Estimates, from a fitted model

For each compound: ML-estimated thermal conductivity k [W/(m K)]; ML-estimated incompressibility [GPa]; ML-estimated highest phonon frequency [wavenumbers]; ML-estimated fusion temperature [kelvin]
SrSiCS$_5$ 1.31 27.8 1100 930
CoFeS 4.82 130 370 1300
Ca$_{1.008}$Mg$_{0.984}$Fe$_{0.0046}$Cd$_{0.0004}$Mn$_{0.003}$C$_2$O$_6$ (R$\bar{3}$, No. 148) 5.7 98 1500 1300
Pd$_{0.9}$Pt$_{0.1}$S$_2$ 33.5 44.3 440 1000
Li$_2$SiGeO$_5$ 4.56 87 1000 1400
NbIrBa$_2$O$_6$ 3.57 174 790 2300
Bi$_2$LaPS$_2$O$_5$ 1.11 70 860 1300
Mg$_{0.9}$Zn$_{0.1}$Te 3.65 40.1 280 1400
Ni$_3$Tm$_3$Ge$_4$ 10.7 117 260 1700
Au$_3$SiTa$_7$ (P2$_1$/m, No. 11) 9.4 221 370 2200
Al0.8B0.2N 12.6 218 990 2100
AgCaN (P$\bar{6}$2m, No. 189) 3.22 93 510 1400
Al$_{0.1}$CoSb$_{1.9}$ 3.79 109 300 1200
Cd$_2$Cs$_5$I$_3$Br$_6$ 0.431 11.4 170 770
BeAl1.9Cr0.1O4 18.5 232 920 2200
Co$_5$Y$_3$O$_{12}$ 7.7 190 710 2000